Estimates, from a fitted model

For each compound: ML-estimated total thermal conductivity [W/(cm K)]; ML-estimated Debye temperature [K]; ML-estimated hardness [GPa]
P0.4W0.6Si2 = 0.254, 618, 13.2
Si0.01Ge0.99 = 0.189, 367, 6.8
Si3N3.71S0.022O0.198 (Fd-3m) = 0.292, 1060, 32.3
NdZnAgSb2 = 0.0139, 228, 2.50
Fe3Mo2Au = 0.138, 383, 7.5
Ba3Nb2S8 = 0.0073, 239, 2.40
Ca0.999La0.001F2.001 = 0.096, 513, 1.70
Rb3Bi2F9 = 0.0075, 219, 1.23